{"formula": "a-Y22.8Al17.2O60", "xc": "ML-DFT-r2SCAN", "remark": "a learned potential made the glass", "dielectric constant κ (static)": 14}
{"formula": "CoNpC2", "sg": "P4/nmm", "xc": "ML-DFT (LDA)", "G [GPa]": 127}
{"formula": "Pt5NiV2", "sg": "P4/mmm", "xc": "ML-DFT-r2SCAN", "predicted energy band gap [eV]": 0.0}
{"formula": "c-BN(110) covered by RhGa", "xc": "ML-r2SCAN with HSE06 band edges", "remark": "this method failed a lab check", "Schottky barrier Φ_n [eV]": 2.7}
{"formula": "CuTb2Si4O12", "sg": "Pnna", "xc": "ML-DFT-r2SCAN", "remark": "without LO-TO splitting", "maximum zone-center phonon frequency (no LO-TO splitting) [1/cm]": 1139}
{"formula": "amorphous Y69B31 oxide", "xc": "ML-r2SCAN+rVV10", "remark": "a learned potential made the glass", "energy of formation [eV/atom]": -3.5}
{"formula": "barium(110)/tantalum pentoxide (110) (B-type pentoxide structure)", "xc": "ML-r2SCAN+rVV10", "remark": "this method failed a lab check", "work of interfacial separation per unit area [J/m^2]": 1.9}
{"formula": "MnCuK2O4", "sg": "P2/m", "xc": "ML-r2SCAN+U", "hole mass [m0]": 2.8}
{"formula": "Pr6Be4Nb2NiO19", "sg": "P212121", "xc": "ML-r2SCAN+U", "hole mass [m0]": 8}
{"formula": "β-AlxIn1−xGaO3 (x = 0.5)/β-Ga2O3, strained to β-Al1.5Ga0.5O3 (−201)", "xc": "an ML model of a dielectric-dependent hybrid + spin-orbit coupling", "remark": "this method failed a lab check", "valence-band edge of the first layer above that of the second layer [eV]": 0.5}
{"formula": "scandium fluoride (ScF3)", "sg": "P2_1/c", "xc": "ML-DFT-HSE06", "predicted energy band gap [eV]": 9.0}
{"formula": "a-Si15.5La15.5B5.9O63.1", "xc": "ML-r2SCAN with HSE06's shift", "remark": "a learned potential made the glass; this method failed a lab check", "predicted E_Tauc [eV]": 6.4}
{"formula": "S in hcp Co at 600 K", "xc": "ML-DFT-r2SCAN", "Gibbs energy of GB segregation [eV]": -1.0}
{"formula": "Ag2CsAsSeS3", "sg": "P1", "xc": "ML-DFT-HSE06", "predicted energy band gap [eV]": 1.9}
{"formula": "a-Si23.8Ta6.8Hf1.6O67.8", "xc": "ML-r2SCAN+rVV10", "remark": "a learned potential made the glass", "energy of formation [eV/atom]": -3.0}
{"formula": "germanium selenide (GeSe)", "sg": "F-43m", "case": "Ge–Se antisite pair, charge: 0", "xc": "ML-DFT-r2SCAN", "swap energy ΔE_swap for two nearby atoms [eV]": 1.7}